Estimated by a model fitted to DFT

Formula  System  Method  Remark  +3/+2 thermodynamic level (from VBM) [eV]
monoclinic ZrO2  Sc on Zr's site next to interstitial Zr  ML-HSE06  shallow levels aren't counted  3.45